Estimates, from a fitted model

Columns: ML-estimated band-gap energy [electron volts]; ML-estimated total thermal conductivity [W/(cm K)]
Cr2S0.38Se2.62 is 0.78, 0.0256
ZnIn2O4 is 3.1, 0.124
CdC2N1.4Al0.6 is 4.2, 0.0373
Ag0.1Fe1.9O3 is 2.1, 0.081
In1.7Cu0.39Se2.61 is 1.1, 0.0236
K9Te6Ce is 2.0, 0.0093
EuScCuTe3 is 0.9, 0.0112
Ba12NaSi3HgAs13 is 1.0, 0.0071
Sc2ReO5 is 1.2, 0.055
Ba2ZnGe2S7 is 3.3, 0.0115
Ba0.02Mg0.98Si is 0.8, 0.100
CsSmZnTe1.2S1.8 is 2.3, 0.0087
CeSO3 (Pnma) is 3.2, 0.0255
CsZn2InCl2O3 is 4.6, 0.0200
CeTl2Se2S7 (P21/c) is 1.7, 0.0069
K6AsS5N is 2.3, 0.0082
EuPAuS4 (Ama2) is 2.2, 0.0104
K2Rb2SnMoCl12 is 2.0, 0.0071
Pb0.7968Ca0.0332V0.155O2 is 2.2, 0.0300
Al0.96In0.04N is 5.5, 0.350
ZnInAgS3 is 2.3, 0.0115
LiGa0.4Te2In0.6 is 1.8, 0.0250
Sr0.3Zn0.7Te is 1.7, 0.0114
Sr2LuTaO6 is 4.7, 0.0291
SbOI is 2.3, 0.0151
KZnBO3 is 4.1, 0.0255
Cs3SbTe3 (P213) is 1.7, 0.00477
In6Sb0.3As0.7P5 is 1.1, 0.112
Gd6MoO12 is 3.1, 0.0185
Sr0.8La0.2TiO3 is 3.3, 0.0289
RbGeAsSe5 is 1.8, 0.0069
HgNd2S4 is 2.1, 0.0121